# Learned estimates of DFT results for possibly hypothetical materials (not calculations)

ML-DD-RSH-CAM predicts that Sb incorporated on the Ge sublattice in triclinic K$_2$GeSe$_3$ (No. 2) (remark: further charges may be stable) has a transition level above valence band (0/-1) of 2.21 eV.
ML-HSE06 gives Pd incorporated on the In sublattice in hexagonal InAs (No. 186) (remark: further charges may be stable) a transition level above valence band (0/-1) of 0.29 eV.
ML-r2SCAN with HSE06 band edges gives a vacancy on the F sublattice in monoclinic NbLi$_2$OF$_5$ (No. 5) (remark: further charges may be stable) a transition level above valence band (0/-1) of 6.28 eV.
ML-HSE06 predicts that Pd incorporated on the Y sublattice in orthorhombic CuYCaTeSe$_2$ (No. 63) (remark: further charges may be stable) has a transition level above valence band (0/-1) of 0.15 eV.
ML-DD-RSH-CAM predicts that a vacancy on the Sr sublattice in rhombohedral Pb$_3$Sr$_3$NaCl$_{13}$ (No. 146) (remark: further charges may be stable) has a transition level above valence band (0/-1) of 1.80 eV.
ML-r2SCAN+rVV10 with HSE06 band edges predicts that Sb incorporated on the Cd sublattice in tetragonal GaCd$_2$LiS$_4$ (No. 121) (remark: further charges may be stable) has a transition level above valence band (0/-1) of 2.52 eV.
ML-DD-RSH-CAM predicts that Cu incorporated on the Sr sublattice in rhombohedral SnSrO$_3$ (No. 148) (remark: further charges may be stable) has a transition level above valence band (0/-1) of 4.54 eV.
ML-r2SCAN+rVV10 with HSE06 band edges predicts that Al vacancy in InAl2Te3 (C2/m) (remark: further charges may be stable) has a transition level above valence band (0/-1) of 0.32 eV.
ML-HSE06 predicts that O vacancy in ZnLa2O4 (P21/c) (remark: further charges may be stable) has a transition level above valence band (0/-1) of 4.48 eV.
ML-r2SCAN with HSE06 band edges gives C on As's site in Zn4BiAs7 (C2/c) (remark: further charges may be stable) a transition level above valence band (0/-1) of 0.00 eV.
ML-r2SCAN with HSE06 band edges predicts that interstitial H in cubic Mg$_6$P$_3$N (No. 206) (remark: further charges may be stable) has a transition level above valence band (0/-1) of 1.71 eV.
ML-DD-RSH-CAM predicts that a vacancy on the Se sublattice in orthorhombic SnSe (No. 62) (remark: further charges may be stable) has a transition level above valence band (0/-1) of 0.80 eV.
ML-HSE06 predicts that a vacancy on the Cs sublattice in orthorhombic HfCuCsSe$_3$ (No. 62) (remark: further charges may be stable) has a transition level above valence band (0/-1) of 0.03 eV.
ML-HSE06 gives Sb on Se's site in AgCrSe2 (I-42d) (remark: further charges may be stable) a transition level above valence band (0/-1) of 0.71 eV.
ML-r2SCAN with HSE06 band edges predicts that Al on H's site in K5Y2Al3H5F15 (Pnma) (remark: further charges may be stable) has a transition level above valence band (0/-1) of 5.62 eV.
ML-HSE06 gives a Hf interstitial in tetragonal HfCa$_2$O$_4$ (No. 91) (remark: further charges may be stable) a transition level above valence band (0/-1) of 5.52 eV.
ML-r2SCAN+rVV10 with HSE06 band edges predicts that a vacancy on the Cs sublattice in monoclinic ZrCs$_2$Te$_3$ (No. 14) (remark: further charges may be stable) has a transition level above valence band (0/-1) of 0.15 eV.
ML-HSE06 gives P incorporated on the Se sublattice in monoclinic UKCs$_2$Se$_4$ (No. 10) (remark: further charges may be stable) a transition level above valence band (0/-1) of 1.03 eV.
ML-r2SCAN with HSE06 band edges gives F incorporated on the Te sublattice in orthorhombic OsTe$_2$ (No. 58) (remark: further charges may be stable) a transition level above valence band (0/-1) of 0.51 eV.
ML-HSE06 predicts that La on Al's site in Al2SbAs (I-42d) (remark: further charges may be stable) has a transition level above valence band (0/-1) of 1.81 eV.
ML-r2SCAN with HSE06 band edges predicts that Mn incorporated on the Hf sublattice in tetragonal HfBeN$_2$ (No. 122) (remark: further charges may be stable) has a transition level above valence band (0/-1) of 1.80 eV.
ML-HSE06 gives Cu incorporated on the Zn sublattice in cubic ordered Cd$_{0.875}$Zn$_{0.125}$Te (No. 216) (remark: further charges may be stable) a transition level above valence band (0/-1) of 0.31 eV.
ML-HSE06 predicts that Cl on O's site in BaY2Si2O7F2 (P-1) (remark: further charges may be stable) has a transition level above valence band (0/-1) of 5.26 eV.
ML-DD-RSH-CAM predicts that interstitial H in orthorhombic Sr$_3$Ta$_2$Se$_8$ (No. 55) (remark: further charges may be stable) has a transition level above valence band (0/-1) of 1.39 eV.